* LaSc<sub>2</sub>Pd (Cmcm), (131) surface: ML-r²SCAN γ<sub>surf</sub> 1.08 J m-2